Surrogate-model predictions

Q: What does estimated r2SCAN+rVV10 give for Fm-3m DyH2(111) on P63/mmc Sc2O2S(0001) (remark: this method failed a lab check: work of separation)?
A: The ideal work of separation is 1.7 J m-2.

Task: estimate the estimated r2SCAN+rVV10 result for the orthorhombic Pd2B(101)/rhombohedral Al4C3(0001) interface (remark: this method failed a lab check: work of separation).
Answer: ideal work of separation 1.61 J m-2

Task: estimate the estimated r2SCAN+rVV10 result for the cubic AuZn(111)/orthorhombic Sr3P4(010) interface (remark: this method failed a lab check: work of separation).
Answer: ideal work of separation 1.36 J m-2

Q: What does estimated r2SCAN+rVV10 give for Ag(001) on V-ended V3Si(111) (A15 structure) (remark: this method has passed no lab check, and failed one on pairs that react)?
A: The ideal work of separation is 2.66 J m-2.

Q: What does estimated r2SCAN+rVV10 give for Sr(111) on Y-ended YB2(0001) (aluminium diboride structure) (remark: this method has passed no lab check, and failed one on pairs that react)?
A: The ideal work of separation is 1.1 J m-2.

Q: What does estimated r2SCAN+rVV10 give for the tetragonal BaMoO4(001)/tetragonal BaTiO3(110) interface?
A: The ideal work of separation is 0.92 J m-2.

Task: estimate the estimated r2SCAN+rVV10 result for the orthorhombic SrCaSi(001)/orthorhombic BaCl2(001) interface.
Answer: ideal work of separation 1.05 J m-2

Task: estimate the estimated r2SCAN+rVV10 result for Fd-3m LuRh2(100) on Pm-3m ZrIr3(100).
Answer: ideal work of separation 4.39 J m-2

Task: estimate the estimated r2SCAN+rVV10 result for R-3m RbSmSe2(0001) on P-1 HfZrO4(001) [baddeleyite (001)].
Answer: ideal work of separation 0.39 J m-2

Q: What does estimated r2SCAN+rVV10 give for Cd(0001) on Si2N2O(010) (sinoite structure) (remark: this method failed its lab check)?
A: The ideal work of separation is 0.94 J m-2.

Task: estimate the estimated r2SCAN+rVV10 result for the hexagonal Dy(0001)/cubic SiGe(110) interface (remark: this method failed a lab check: work of separation).
Answer: ideal work of separation 2.97 J m-2

Q: What does estimated r2SCAN+rVV10 give for the matlockite-type BaHCl(001)/cubic SrSe(100) interface?
A: The ideal work of separation is 0.72 J m-2.